Approximate values from a learned model for possibly hypothetical materials (not first-principles results)

formula; symmetry; system; functional; remark; result
Pd3Be on top of a-ZrO2; -; -; ML-DFT-r2SCAN; "a learned potential made the glass; this method failed a lab check"; metal gate effective work function 4.60 eV
SrSn0.5Ti0.5O3/PbHf0.5Sn0.5O3 heterojunction, strained to SrTiO3 (001); -; -; an ML model of a dielectric-dependent hybrid+SOC; this method failed a lab check; CBO (second layer − the first layer) -1.06 eV
cubic yttrium oxide (Y2O3); Ia-3, cubic; yttrium interstitial; ML-DFT-HSE06; further charges may be stable; (0/+) CTL above the VBM 5.00 eV
tetragonal tin (Sn); I41/amd, tetragonal; Pt at infinite dilution; ML-DFT-r2SCAN; -; solution energy relative to the elemental solute -0.53 eV